Rough figures, taken from calculations and perturbed at random

alpha-Al$_2$O$_3$, lithium substituting for aluminum | approximate HSE06 (remark: the host may rearrange around Li_Al(+2); the host may rearrange around Li_Al(+1)) | transition level above valence band (+2/+1): 0.98 eV